Estimates, from a fitted model

For each compound: ML-estimated formation enthalpy [eV/atom]; ML-estimated Debye temperature [K]
Co0.85Rh0.15As2.92 (cobalt rhodium arsenide) is -0.28 408
CsAuCl4 (cesium gold chloride) is -1.1 111
MnPd2 intermetallic is -0.35 306
BePdSeS is -0.65 280
HoSCl is -2.5 221
SBi is -0.30 165
Pd16O7 (palladium oxide) is -0.31 255
ScAs2 (scandium arsenide) is -0.9 362
Cu3Al2(SiO4)3 is -2.6 686
ScCoO3 (scandium cobalt oxide) is -2.6 616
Ta5Al11 intermetallic is -0.30 442
Pr2Ge2W2O13 is -2.6 395
Cs3Sc2I9 is -1.6 114
Yb0.66Cr1.34O3 is -2.9 513
GeH2 is 0.15 241
ZrBi2 intermetallic is -0.46 211